Machine-learning estimates, not calculations

* Pm-3m Sr3SnO (110) on a P-6m2 WC (10-10) substrate: ML-predicted r2SCAN+rVV10 work of separation 1.62 J m-2